According to ML-r²SCAN with HSE06 band edges, the 3C-SiC(100)–Ni₂Si interface (remark: this method failed a lab check) has an n-SBH of 0.59 eV.

According to ML-r2SCAN meta-GGA, a neutral Rh-site vacancy in CsMn₃SiRhN [I4mm] (at the Rh-rich extreme) has an E_f of 2.08 eV.

According to ML-r2SCAN meta-GGA, Cu5Ni2AgP6Ru10 [Immm] has a formation energy from the elements of -0.28 eV atom⁻¹.

At the ML-r²SCAN+rVV10 level, amorphous La48Cr33Ti19 oxide (remark: a learned potential made the glass) shows a modulus of elasticity of 72 GPa.

According to ML-r2SCAN meta-GGA, ZrTi2ZnC [Pm] has a compression modulus of 139 GPa.

At the ML-r2SCAN meta-GGA level, lutetium zinc indium oxide (LuZn₂InO₂) [P4̄2₁m] shows a formation energy from the elements of -1.76 eV atom⁻¹.

At the ML-r²SCAN+rVV10 level, the (112̄0) facet of cadmium beryllium selenide (CdBeSe₂) [R3m] shows a surface energy σ of 0.46 J/m2.

According to ML-HSE06 hybrid DFT, the Be₂SiAs₂Te(1 0 0) surface [I4̄m2] (from the bulk band edges) has an ionization potential (IP) of 5.36 eV.